Estimates, from a fitted model

# ML-estimated band gap energy [eV]; ML-estimated highest phonon frequency ω_max [THz]; ML-estimated linear thermal expansion coefficient [10⁻⁶/K]; ML-estimated formation enthalpy per atom [eV per atom]
Na₃MoBrO₄ is 4.46 26.7 26 -2.09
RbPZnO₄ is 6.34 33.2 16 -2.47
ScAg(TeSe3)2 is 1.18 7.87 16 -0.51
Li₂MgGe is 0.88 10.7 23 -0.42
KCeCdSe₃ is 2.28 6.65 17 -1.59
P0.5O0.5 is 4.95 30.5 28 -1.60
Al₀.₆B₀.₄As is 1.80 19.1 4.7 -0.30
C₀.₉₄N₀.₀₆I is 1.82 46.6 29 0.41
CaO₃ is 3.98 29.6 20 -1.69
La₃CCl₅ (P-1) is 1.51 15.4 16 -2.27
TlBi₀.₉₆As₀.₀₄Se₂ is 0.13 4.14 18 -0.35
B₀.₉₇Au₀.₀₃N (P6₃mc) is 3.97 43.4 2.3 -1.23
Cs₂Dy₆BeNb₂O₁₆ is 4.01 26.9 9 -3.39
Ce2ClErSe4 is 1.54 6.60 14 -2.24
Lu₀.₅₃Nd₀.₄₇VO₄ is 3.57 27.1 4.5 -3.14
Hg9AsS8I4Br is 2.08 11.7 24 -0.30